Estimated by a model fitted to DFT

formula & symmetry & system & functional & result \\
\hline
ZnSe & - & complex formed by a magnesium dopant on a zinc site and a strontium dopant on a zinc site & ML-predicted HSE06 & binding energy E_b (> 0 is attractive) for E_F at the CBM 0.04 eV \\
rutile SnO2 & P42/mnm & C on O's site next to Fe on Sn's site & ML-HSE06 & binding energy E_b (> 0 is attractive) for neutral defects 0.98 eV \\
GaAs & - & complex formed by a carbon dopant on a gallium site and a nitrogen interstitial defect & estimated HSE06 & binding energy E_b (> 0 is attractive) for neutral defects 2.25 eV \\
HfO2 & Pca21 & Na on Hf's site next to a vacancy of Hf & ML-estimated HSE06 & binding energy E_b (> 0 is attractive) for Na_Hf′ + Vac_Hf′ → (Na_Hf–Vac_Hf)′′ 1.36 eV \\
2H-MoS2 & #194 & complex formed by a boron dopant on a molybdenum site and a hydrogen interstitial defect & ML-predicted HSE06 & binding energy E_b (> 0 is attractive) for E_F at midgap 1.94 eV \\
α-Al2O3 & - & complex formed by a calcium dopant on an aluminum site and a lithium dopant on an aluminum site & ML-HSE06 & binding energy E_b (> 0 is attractive) for Ca_Al^× + Li_Al^× → (Ca_Al–Li_Al)^× 1.48 eV \\
InGaZnO4 & #10 & complex formed by an yttrium dopant on an indium site and a vacant gallium site, alloy in an ordered configuration & ML-predicted HSE06 & binding energy E_b (> 0 is attractive) for Y_In^× + Vac_Ga′′′ → (Y_In–Vac_Ga)′′′ 0.1 eV \\
HfZrO4 & #7 & complex formed by a magnesium dopant on a hafnium site and a rhenium dopant on a hafnium site, alloy in an ordered configuration & estimated HSE06 & binding energy E_b (> 0 is attractive) for Mg_Hf′′ + Re_Hf^••• → (Mg_Hf–Re_Hf)^• 1.21 eV \\
GaN & - & complex formed by a cadmium dopant on a gallium site and a niobium dopant on a gallium site & ML-HSE06 & binding energy E_b (> 0 is attractive) for E_F at midgap 1.13 eV \\
4H-SiC & - & complex formed by a bismuth dopant on a carbon site and a nitrogen interstitial defect & ML-predicted HSE06 & binding energy E_b (> 0 is attractive) for Bi_C^• + N_i^× → (Bi_C–N_i)^• 0.09 eV \\
zinc-blende SiGe & F-43m & Bi on Si's site next to interstitial Ge, an ordered alloy & surrogate HSE06 & binding energy E_b (> 0 is attractive) for E_F at midgap 0.15 eV \\
Si & - & complex formed by a lithium interstitial defect and a vanadium interstitial defect & estimated HSE06 & binding energy E_b (> 0 is attractive) for Li_i^• + vanadium_i^× + e⁻ → (Li_i–vanadium_i)^× 0.65 eV \\
wurtzite ZnO & P63mc & vacancy of Zn next to interstitial Li & ML-predicted HSE06 & binding energy E_b (> 0 is attractive) for Vac_Zn′ + Li_i^• → (Vac_Zn–Li_i)^× 1.83 eV \\
2H-WSe2 & #194 & complex formed by a molybdenum dopant on a tungsten site and a tantalum dopant on a tungsten site & ML-predicted HSE06 & binding energy E_b (> 0 is attractive) for E_F at the CBM -0.16 eV \\
hafnon (HfSiO4) & - & complex formed by a germanium dopant on a hafnium site and a carbon interstitial defect & ML-predicted HSE06 & binding energy E_b (> 0 is attractive) for E_F at the VBM 0.75 eV \\
2H-WS2 & P63/mmc & Al on W's site next to a vacancy of W & estimated HSE06 & binding energy E_b (> 0 is attractive) for neutral defects 1.03 eV \\
InP & - & complex formed by a beryllium dopant on an indium site and a cobalt interstitial defect & estimated HSE06 & binding energy E_b (> 0 is attractive) for Be_In′ + Co_i^•• → (Be_In–Co_i)^• 1 eV \\
wurtzite AlN & P63mc & Si on Al's site next to interstitial Na & ML-estimated HSE06 & binding energy E_b (> 0 is attractive) for E_F at the VBM -0.55 eV \\
baddeleyite (ZrO2) & - & complex formed by a lithium interstitial defect and a manganese interstitial defect & surrogate HSE06 & binding energy E_b (> 0 is attractive) for Li_i^• + Mn_i′ → (Li_i–Mn_i)^× 0.51 eV \\
beta-Si3N4 & P63/m & B on Si's site next to Sr on Si's site & surrogate HSE06 & binding energy E_b (> 0 is attractive) for B_Si′ + Sr_Si′′ → (B_Si–Sr_Si)′′′ -0.58 eV \\
alpha-quartz SiO2 & #154 & complex formed by a barium dopant on a silicon site and a lithium interstitial defect & surrogate HSE06 & binding energy E_b (> 0 is attractive) for Ba_Si′ + Li_i^• → (Ba_Si–Li_i)^× 2.07 eV \\
cubic Sc2O3 & - & complex formed by a tin dopant on a scandium site and a zinc dopant on a scandium site & ML-HSE06 & binding energy E_b (> 0 is attractive) for Sn_Sc^• + Zn_Sc^× → (Sn_Sc–Zn_Sc)^• 0.18 eV \\
bixbyite In2O3 & #206 & complex formed by a beryllium dopant on an indium site and a nitrogen dopant on an oxygen site & ML-HSE06 & binding energy E_b (> 0 is attractive) for Be_In^× + N_O^••• → (Be_In–N_O)^••• 2.91 eV \\
ZrSiO4 & #141 & complex formed by a carbon dopant on an oxygen site and a zinc dopant on a zirconium site & surrogate HSE06 & binding energy E_b (> 0 is attractive) for C_O^•• + Zn_Zr′′ → (C_O–Zn_Zr)^× 2.73 eV \\
β-Ga2O3 & C2/m & La on Ga's site next to a vacancy of Ga & ML-HSE06 & binding energy E_b (> 0 is attractive) for La_Ga^× + Vac_Ga^× → (La_Ga–Vac_Ga)^× 1.34 eV \\
cubic Y2O3 & - & complex formed by an aluminum dopant on an yttrium site and an iodine dopant on an oxygen site & surrogate HSE06 & binding energy E_b (> 0 is attractive) for neutral defects 1.45 eV \\
anatase TiO2 & I41/amd & Li on Ti's site next to interstitial H & ML-estimated HSE06 & binding energy E_b (> 0 is attractive) for neutral defects 2.9 eV \\
argutite (GeO2) & - & complex formed by a carbon dopant on a germanium site and a lanthanum dopant on a germanium site & ML-HSE06 & binding energy E_b (> 0 is attractive) for neutral defects 1.46 eV \\